Estimated by a model fitted to DFT

α-Al2O3, interstitial Co beside a Ba_Al substitution by surrogate HSE06 (remark: shallow levels aren't counted) → transition level above valence band (+4/+2) 0.25 eV